formula & space group & theory & static dielectric constant \\
\hline
trigonal SrGa$_{2}$F$_{6}$ & P$\bar{3}$1m & ML-r²SCAN+U and HSE06 & 8 \\